{"formula": "hexagonal intermetallic ZrGd2", "sg": "P6/mmm, hexagonal", "case": "(10-11) slab", "xc": "ML-r2SCAN", "r2SCAN-calculated fluorine adsorption energy ΔE_F [eV]": -3.14}
{"formula": "monoclinic K3CaSe3 (potassium calcium selenide)", "sg": "C2/c, monoclinic", "case": "(001) slab", "xc": "an ML model of the study of adsorption in HSE06 (starting from r²SCAN+rVV10's structures)", "E_ads of CO (HSE06) [eV]": -0.37}
{"formula": "cubic intermetallic RhMg", "sg": "Pm-3m, cubic", "case": "(110) slab", "xc": "ML-RPBE", "DFT-RPBE adsorption energy E_ads of C [eV]": 1.57}
{"formula": "rhombohedral YInSe2 (yttrium indium selenide)", "sg": "R3m, rhombohedral", "case": "(01-18) slab", "xc": "ML-RPBE", "CO adsorption energy (RPBE) [eV]": -0.29}